Estimated by a model fitted to DFT

Task: estimate the estimated HSE06 result for the Ba_Hf-Cr_i complex in polar orthorhombic HfO2 (Pca21).
Answer: binding energy (positive if they attract) (Ba_Hf(-1) + Cr_i(+3) → Ba_Hf–Cr_i(+2)) 1.88 eV

Task: estimate the ML-HSE06 result for the V_O defect in the first coordination shell of the Sr_Zn substitutional defect in wurtzite ZnO.
Answer: reaction energy gain for Sr_Zn(0) + v_O(0) → Sr_Zn–v_O(0) 0.25 eV

Task: estimate the surrogate HSE06 result for the C_N-Mn_i complex in wurtzite AlN.
Answer: binding energy (positive if they attract) (between neutral defects) 3.09 eV

Q: What does ML-predicted HSE06 give for As occupying one Al site and a vacancy left by a missing Al atom side by side in α-Al2O3?
A: The binding energy (positive if they attract) (As_Al(0) + v_Al(-3) → As_Al–v_Al(-3)) is 0.43 eV.